Estimates for ideal, clean interfaces

compound  functional  remark  result
hexagonal NbB<sub>2</sub> (10-11)/hexagonal WC (10-10)  estimated r²SCAN+rVV10  -  work per unit area to separate the interface into two free surfaces 3.63 J m⁻²
Pm-3m ScAl3(110) on P6/mmm ZrB2(11-20)  estimated r²SCAN+rVV10  -  work per unit area to separate the interface into two free surfaces 3.34 J m⁻²
tetragonal Fe<sub>2</sub>B (101)/orthorhombic NiSi (011)  estimated r²SCAN+rVV10  -  work per unit area to separate the interface into two free surfaces 4.17 J m⁻²
CuPd (110)/MoB<sub>2</sub> (01−12) (rhombohedral MoB<sub>2</sub> type) stack  estimated r²SCAN+rVV10  this method has passed no lab check, and failed one on pairs that react  reversible work per unit area to separate the interface into two free surfaces 3.49 J m⁻²
orthorhombic Co<sub>2</sub>Si (100)/cubic MgAu (100)  estimated r²SCAN+rVV10  -  work per unit area to separate the interface into two free surfaces 3.31 J m⁻²
orthorhombic YSi (010)/fcc Al (111)  estimated r²SCAN+rVV10  -  work per unit area to separate the interface into two free surfaces 1.84 J m⁻²
Imm2 Cu2GeTe3(121) on P63/mmc Ti3Al(10-10)  estimated r²SCAN+rVV10  -  work per unit area to separate the interface into two free surfaces 2.99 J m⁻²
B2 TiRe (110)/rhombohedral Ca<sub>2</sub>Pt<sub>3</sub>O<sub>8</sub> (0001)  estimated r²SCAN+rVV10  this method failed a lab check: work of separation  work per unit area to separate the interface into two free surfaces 3.92 J m⁻²
tetragonal CuAl<sub>2</sub> (211)/tetragonal Ta<sub>2</sub>B (211)  estimated r²SCAN+rVV10  -  work per unit area to separate the interface into two free surfaces 3.99 J m⁻²
trigonal PtS<sub>2</sub> (0001)/rhombohedral NaRhO<sub>2</sub> (10-14)  estimated r²SCAN+rVV10  -  work per unit area to separate the interface into two free surfaces 0.93 J m⁻²
Cu<sub>3</sub>Au (111)/SiC (10−10) (4H structure) stack  estimated r²SCAN+rVV10  this method failed its lab check  reversible work per unit area to separate the interface into two free surfaces 2.63 J m⁻²
tetragonal Cu<sub>2</sub>CdSiTe<sub>4</sub> (001)/tetragonal SmSF (001)  estimated r²SCAN+rVV10  -  work per unit area to separate the interface into two free surfaces 0.41 J m⁻²